Machine-learning estimates for materials that may not exist

When SrPdAuAs (F-43m, #216) is calculated with ML-r2SCAN+rVV10, the phonon free energy at 100 K is 7.3 meV atom⁻¹.